Estimates, from a fitted model

For each compound: ML-estimated C44 [GPa]; ML-estimated Debye temperature θ_D [K]
Hf0.81Sm0.19O1.909 = 80, 440
CuAs3 = 37, 288
Al0.8Co6.32W0.836Mo0.044 = 160, 459
ordered K1.5Na0.5BaCrTe5 = 9, 141
NdTa3Al3AgO14 = 70, 430
KAl0.15N2.85 = 9, 301
Ce2Sn = 27, 187
Ta3NiAl2C = 140, 411